# Estimates from a network trained on simulations

crystal & symmetry & case & method & remark & result \\
\hline
Cs3TeO4I & P3m1, #156 & - & ML-DFT-r2SCAN & - & estimated band gap 3.60 eV \\
Y4Te3O4 & C2/m, #12 & vacancy on the O sublattice (V(O)), at the allowed chemical potentials that minimize its formation energy & ML-r2SCAN+rVV10 with HSE06 band edges & further charges may be stable & energy of defect formation with the Fermi level at the gap centre 1.20 eV \\